{"formula": "Ge/Si0.65625Ge0.34375 on AlP(001)", "xc": "ML-HSE06 + SOC", "predicted energy gap of Ge [eV]": 0.62}
{"formula": "ZnTe/AlAs0.625Sb0.375 on Zn0.4375Cd0.5625Se(001)", "xc": "ML-HSE06 + SOC", "predicted energy gap of ZnTe [eV]": 1.93}
{"formula": "In0.875Ga0.125As/Si0.09375Ge0.90625 heterojunction, coherently strained to (001)-oriented InAs0.75P0.25", "xc": "ML-HSE06 + SOC", "predicted energy gap of In0.875Ga0.125As [eV]": 0.324}
{"formula": "In0.5Ga0.5P/In0.375Ga0.625P heterojunction, coherently strained to (110)-oriented InP", "xc": "ML-HSE06 + SOC", "predicted energy gap of In0.5Ga0.5P [eV]": 1.13}
{"formula": "Si0.03125Ge0.96875/Si0.6875Ge0.28125Sn0.03125 on Ge(001)", "xc": "ML-HSE06 + SOC", "predicted energy gap of Si0.03125Ge0.96875 [eV]": 0.74}
{"formula": "Si0.625Ge0.375/GaAs on Si0.5Ge0.5(001)", "xc": "ML-HSE06 + SOC", "predicted energy gap of Si0.625Ge0.375 [eV]": 0.95}
{"formula": "Hg0.6875Cd0.0625Mg0.25S0.6875Te0.3125/Hg0.375Zn0.125Cd0.5Se0.5625Te0.4375 heterojunction, coherently strained to (001)-oriented InP", "xc": "ML-HSE06 + SOC", "predicted energy gap of Hg0.6875Cd0.0625Mg0.25S0.6875Te0.3125 [eV]": 0.67}
{"formula": "Al0.5625Ga0.4375As0.875Sb0.125/In0.6875Al0.3125As0.25P0.75 heterojunction, coherently strained to (001)-oriented InP", "xc": "ML-HSE06 + SOC", "predicted energy gap of Al0.5625Ga0.4375As0.875Sb0.125 [eV]": 1.42}
{"formula": "Al0.375Ga0.625As0.9375P0.0625/Si0.40625Ge0.59375 heterojunction, coherently strained to (001)-oriented Al0.1875Ga0.8125P", "xc": "ML-HSE06 + SOC", "predicted energy gap of Al0.375Ga0.625As0.9375P0.0625 [eV]": 1.55}
{"formula": "In0.8125Al0.1875As/In0.3125Al0.6875As heterojunction, coherently strained to (001)-oriented In0.875Al0.125As", "xc": "ML-HSE06 + SOC", "predicted energy gap of In0.8125Al0.1875As [eV]": 0.68}
{"formula": "In0.875Al0.125As/In0.625Al0.375As on InP(001)", "xc": "ML-HSE06 + SOC", "predicted energy gap of In0.875Al0.125As [eV]": 0.60}
{"formula": "In0.5Ga0.5As0.9375Sb0.0625/GaAs0.9375Sb0.0625 heterojunction, coherently strained to (001)-oriented InP", "xc": "ML-HSE06 + SOC", "predicted energy gap of In0.5Ga0.5As0.9375Sb0.0625 [eV]": 0.548}